These calculated values have been blurred a little, so none is exact.

Question: For a vacancy of W next to interstitial H in 2H-WSe2 (P63/mmc), what is the E(1-/2-) - E_VBM in approximate DFT (r2SCAN)? Answer: 0.33 eV.
The approximate PBE0 data give the E(6+/4+) - E_VBM for a S–Ca defect pair (S_O–Ca_Hf) in monoclinic HfO2 (P21/c) (remark: the host may rearrange around Ca_Hf–S_O(+6); Ca_Hf–S_O(+6) may not be converged; Ca_Hf–S_O(+4) may not be converged) as 0.7 eV.
Here the valence band lineup (GaSe measured from BiBrTe) for BiBrTe on GaSe (remark: this method failed a lab check: barrier for holes) is given by approximate r²SCAN+rVV10 with HSE06 band edges as -0.04 eV.
The value we adopt for the approximate DFT (r2SCAN) segregation energy relative to bulk silicon of interstitial Na at the Ge/Si(001) interface (2D concentration of 0.84×10¹⁴ atoms per cm²) is -0.31 eV.
The table lists the approximate hybrid DFT (HSE06) metastable E_CBM - E(2+/1+) for a Cl–Al defect pair (Cl_Se–Al_Zn) in zinc-blende ZnSe (F-43m) as about 0.22 eV.
The approximate HSE06 + SOC prediction for the valence band lineup (Al0.375Ga0.625As0.0625Sb0.9375 measured from In0.875Al0.125As) of an Al0.375Ga0.625As0.0625Sb0.9375/InAlAs (In content 87.5%) heterostructure, coherently strained to (001)-oriented InP is about 0.7 eV.
Turning to the interface of Si0.5Ge0.5 on Ge(001) (remark: the alloy is an ordered stand-in), the approximate DFT (r2SCAN) valence band lineup (Si0.5Ge0.5 measured from Ge) amounts to -0.18 eV.
Modelling Hf on Zr's site next to interstitial F in monoclinic ZrO2 (P21/c) (remark: Hf_Zr–F_i can rearrange into a lower defect; the host may rearrange around F_i(0); F_i can rearrange into a lower defect) with approximate hybrid DFT (HSE06), one finds that the pair binding energy for neutral pair from neutral constituents (positive = bound) is about -0.37 eV.
The shift in band alignment of germanium with respect to Si0.25Ge0.75 obtained with approximate DFT (r2SCAN) for Pb_Ge or Pb_Si at the Ge/Si0.25Ge0.75(001) heterointerface (2D concentration of 1.59×10¹⁴ atoms per cm²) (remark: the alloy is an ordered stand-in) is about -0.01 eV.
According to approximate PBE0, the metastable E(1-/2-) - E_VBM for a F–Sc defect pair (F_i–Sc_Zr) in monoclinic ZrO2 (P21/c) (remark: Sc_Zr–F_i can rearrange into a lower defect) equals about 1.87 eV.
The pair binding energy for Te_Si^• + O_i^× ⇌ (Te_Si-O_i)^• (positive = bound) obtained with approximate hybrid DFT (HSE06) for an O–Te defect pair (O_i–Te_Si) in diamond cubic Si (Fd-3m) is about 0.36 eV.
In the case of Sb substituting for P at the In0.5Al0.5P/In0.5Ga0.5P(001) heterointerface (2D concentration of 0.78×10¹⁴ atoms per cm²), the E_seg (relative to bulk In0.5Ga0.5P) from approximate DFT (r2SCAN) is about 0.01 eV.
Q: What is the approximate r²SCAN with HSE06 band edges electron barrier height for Sc3CoC4 on InAlAs2(110) (remark: this method failed its lab check)? A: 0.47 eV.
In approximate hybrid DFT (HSE06), the E_seg (relative to bulk GaN) associated with P substituting for N at the AlN/GaN(0001) heterointerface (2D concentration of 2.85×10¹⁴ atoms per cm²) is -0.01 eV.
Entry for Sb in place of Ge or Si at the interface of Si on Si0.75Ge0.25(001) (1.66×10¹⁴ per cm²) (remark: the alloy is an ordered stand-in): approximate DFT (r2SCAN) E(solute in Si) − E(solute in Si0.75Ge0.25) = 0.1 eV.
The entry for Pm-3m ScPd3(111) on P4/mmm TiAl(101) records the approximate r²SCAN+rVV10 W_sep as about 3.96 J/m^2.
